Estimates from a network trained on simulations for materials that may not exist (not calculations):

According to ML-r²SCAN+rVV10, 2L-GaTe (remark: this method failed a lab check) has a work of separation W_sep of 0.232 J/m².